Predictions of a model fitted to DFT for possibly hypothetical materials (not calculations)

Calculations on Au migration by the vacancy mechanism in CdAuS2 (space group P-1) (charge: 2, path: the easiest) with ML-HSE06 on a learned potential's paths yield a migration barrier of 1.10 eV.

Calculations on Cu diffusion via vacancies in Cu6 O26 Os1 P7 (space group Fdd2, #43) (ion charge: 2, path: the easiest) with ML-r2SCAN on a learned potential's paths yield a migration barrier of 1.26 eV.